YZr6Ir4 (R-3m, rhombohedral) by ML-r2SCAN meta-GGA → shear modulus 46 GPa
Ni2Gd2Pd (I4/mmm), (001) surface by ML-r2SCAN meta-GGA → r2SCAN-calculated nitrogen adsorption energy ΔE_N -1.6 eV
KSbBrF3 (P-1, triclinic) by ML-r2SCAN meta-GGA → effective mass of holes 5 m_0
hexagonal CdSe(11-20) on a rhombohedral YOF(0001) substrate by ML-r2SCAN+rVV10 with HSE06 band edges → VBO (CdSe relative to YOF) 1.7 eV
cubic BN(110) on a cubic Rb2S(110) substrate, lattice match 2 by ML-r2SCAN+rVV10 with HSE06 band edges → VBO (BN relative to Rb2S) -1.1 eV
non-crystalline silicon lanthanum scandium oxynitride (Si0.63La0.27Sc0.1O1.343N0.315) by ML-r2SCAN meta-GGA (remark: a learned potential made the glass) → energy of formation -2.8 eV atom⁻¹
Nb6V2Ni13TeAu (P2/c) by ML-r2SCAN meta-GGA → estimated electronic band gap 0.0 eV
MgIrNi (Pnma, orthorhombic) by ML-r2SCAN meta-GGA → shear modulus 61 GPa
Sn3Te(VO4)6 (R3, rhombohedral) by ML-r2SCAN meta-GGA → optical dielectric constant 3.6
Li2Zn2C3(0001) surface (P-3m1, trigonal) by ML-r2SCAN meta-GGA → E_surf 0.3 J m-2
Ca3Nb2O8(01-15) surface (R-3m, rhombohedral), from the bulk band edges by ML-r2SCAN meta-GGA → ionization energy 7.0 eV
Mn3PdF8 (R-3, rhombohedral), neutral vacant F site (VF), F-rich by ML-r2SCAN+U → formation enthalpy 4.4 eV